These calculated values have been blurred a little, so none is exact

At the approximate HSE06 level, the nearest-neighbour pair of Hf on the Zr sublattice and a single Zr vacancy in monoclinic ZrO2 (P21/c) (remark: the host may rearrange around Hf_Zr–v_Zr(0); the host may rearrange around Hf_Zr–v_Zr(-1); Hf_Zr–v_Zr can rearrange into a lower defect) shows a 0/-1 thermodynamic level (from VBM) of 1.87 eV.
At the approximate HSE06 level, the Ca-on-Al substitution and the Ge_Al substitutional defect side by side in alpha-Al2O3 (R-3c) (remark: some electrons of Ca_Al–Ge_Al(-3) may be the host's own; some electrons of Ca_Al–Ge_Al(-4) may be the host's own) shows a ε(-3/-4) above the valence band maximum of 8.25 eV.
According to approximate HSE06, a Ti atom occupying a Ga site paired with interstitial O in β-Ga2O3 has a transition level for +2/+1 relative to the VBM of 0.63 eV.
According to approximate HSE06, carbon replacing a gallium atom paired with fluorine on the nitrogen site in wurtzite GaN (remark: the host may rearrange around C_Ga–F_N(-1); at or just beyond a band edge in HSE06) has a thermodynamic 0/-1 level above the valence band of 3.2 eV.
According to approximate HSE06, a vacant C site as a nearest neighbour of Sc occupying one Si site in 4H-SiC has a thermodynamic charge transition level (+1/0) from the valence band of 1.82 eV.
At the approximate HSE06 level, Al on the Zr sublattice directly beside the Ga_Hf substitutional defect in Hf0.5Zr0.5O2 in hafnia's polar orthorhombic form, with Hf and Zr in alternate (001) planes (remark: the host may rearrange around Al_Zr–Ga_Hf(0)) shows a thermodynamic charge transition level (0/-2) from the valence band of 1.65 eV.
According to approximate HSE06, the Ge-on-Si substitution and interstitial Na side by side in α-quartz SiO2 (remark: the host may rearrange around Ge_Si–Na_i(-1)) has a E(+1/-1) − E_VBM of 5.23 eV.
At the approximate HSE06 level, a hydrogen atom at an interstitial site in wurtzite AlN (P63mc) shows a transition level above valence band (+1/-1) of 3.46 eV.
At the approximate HSE06 level, the Re_Mo-V_Mo complex in 2H-MoS2 (P63/mmc) (remark: Re_Mo–v_Mo(-3) may not be converged; at or just beyond a band edge in HSE06) shows a ε(-2/-3) referenced to the valence band edge of 1.55 eV.
At the approximate HSE06 level, the La_Hf-W_Hf pair in monoclinic HfO2 (P21/c) (remark: some electrons of La_Hf–W_Hf(-4) may be the host's own) shows a (-2/-4) level measured from the valence band maximum of 5.49 eV.
At the approximate HSE06 level, a nearest-neighbor pair of interstitial H and P in place of one Si atom in hafnon (HfSiO4) shows an energy of the 0/-2 transition above the valence band top of 5.28 eV.
At the approximate HSE06 level, Se substituting for Si and a single Si vacancy on neighbouring sites in Si-I (remark: at or just beyond a band edge in HSE06) shows an energy of the +2/+1 transition above the valence band top of 0.31 eV.